In place of calculations or measurements, all entries below give a machine-learned model's estimate of what the named method would yield. Some random noise has been added.

Here the segregation energy (negative when the best interface site is more stable than a site inside the semiconductor) for the Al_i defect where amorphous Y<sub>0.6</sub>B<sub>0.4</sub>O<sub>1.5</sub> meets Si (001) (remark: an idealized interface; a learned potential made the glass) is given by estimated r²SCAN as -1.1 eV.
What does estimated HSE give for the binding energy for neutral defects (positive if bound) of an As–Ni defect pair (As_Si–Ni_Si) in diamond cubic Si? 1.7 eV.
We consider Au_{i}–Hf_{Si} in Si, for which the estimated HSE Eb (neutral pair from neutral constituents, positive if bound) is 2.36 eV.
According to estimated r²SCAN, the interfacial dopant segregation energy for germanium on a host lattice site at the interface that Si (111) forms with Ti<sub>3</sub>Pt<sub>5</sub> (remark: an idealized interface) equals about -0.1 eV.
Note that the estimated HSE E_bind (positive = bound) for neutral pair from neutral constituents for the tantalum–barium complex (Ta_i–Ba_Zn) in zinc selenide is 0.9 eV.
Q: What is the estimated HSE binding energy (positive if they attract) (between neutral defects) for Hf(i)–Y(Si) in diamond cubic Si? A: 2.5 eV.
The estimated r2SCAN+rVV10 number for the impurity-modified work of separation of Sn (100) bonded to BaO (001) with manganese at 1.20 monolayer coverage in between (remark: this method failed a lab check: a work of adhesion's change between two substrates) is 1.74 J/m^2.
The relaxed work of separation (cost per unit area of detaching the film, with the impurity on the more favourable face) obtained with estimated r²SCAN for Ru (0001) on V-ended VB<sub>2</sub> (0001) with an amount of sulfur equivalent to 1/4 ML trapped beneath the film (remark: not checked against measurements) is 2.6 J/m^2.
We consider an extra lithium atom between lattice sites sitting between the Hf<sub>3</sub>Si<sub>2</sub> film and the Si (111) surface (remark: an idealized interface), for which the estimated r²SCAN solute segregation energy (energy with the dopant at its preferred interface site less that with it in the semiconductor) is -0.9 eV.
Using estimated r²SCAN, we find that the relaxed work of separation for the Pb (111)/Ta-ended Ta<sub>2</sub>AlC (0001) boundary decorated with 6.8e14 chlorine atoms per square centimetre (remark: not checked against measurements) is about 0.0 J/m^2.
